Values estimated by a neural network for materials that may not exist (not first-principles results).

| Compound | Space group | Functional | Pugh's ductility index (B/G) |
|---|---|---|---|
| SmInSn | P6₃mc, hexagonal | ML-DFT-r2SCAN | 1.6 |